Output of a DFT surrogate for real and hypothetical materials

We ran ML-DFT-r2SCAN on Ba9V2Sn6Ru6 (No. 136) and found that its interband ε2 (1.5 eV) is 17.8.